Neural-network predictions for possibly hypothetical materials (not calculations).

We ran ML-r2SCAN+U on the cadmium nickel aluminum oxide CdNiAl$_4$O$_8$ [#160] and found that its effective hole mass is 7.2 m_0.
We ran ML-r²SCAN on Pb2BiVO6 [Cmc21] and found that its effective hole mass is 2.34 m_0.
We ran ML-r²SCAN on the barium sodium sulfide BaNa$_2$S$_2$ [#62] and found that its effective hole mass is 1.65 m_0.
We ran ML-r2SCAN+rVV10 on C$_7$H$_{10}$N$_6$O$_8$S [#2] and found that its effective hole mass is 11.0 m_0.
When the magnesium molybdenum fluoride MgMo$_3$F$_{20}$ [#14] is calculated with ML-r2SCAN+U, the effective hole mass is 31.8 m_0.
When triclinic Te14H15IIr4O [P-1, no. 2] is calculated with ML-r2SCAN+rVV10, the effective hole mass is 1.82 m_0.
When LiFe3O4 [Cm] is calculated with ML-r2SCAN+U, the effective hole mass is 10.5 m_0.
When the lithium ytterbium fluoride LiYb$_3$F$_{10}$ [#173] is calculated with ML-r²SCAN, the effective hole mass is 25.8 m_0.
We ran ML-r2SCAN+rVV10 on the lithium strontium lead antimonide Li$_2$SrPbSb$_2$ [#164] and found that its effective hole mass is 0.234 m_0.
We ran ML-r²SCAN on Pb12Ti11TcO36 [P4mm] and found that its effective hole mass is 5.3 m_0.
We ran ML-r²SCAN on BeP2O6 [I41/a] and found that its effective hole mass is 9.9 m_0.
We ran ML-r²SCAN on Zn$_2$MoSiN$_4$ [#100] and found that its effective hole mass is 0.76 m_0.